Estimates from a network trained on simulations for known or invented materials (not calculations).

Crystal, Symmetry, Case, Functional, Formation energy [eV]
Zn2SnS4, "I-42m, tetragonal", "neutral S vacancy, S-rich", ML-r²SCAN, 1.85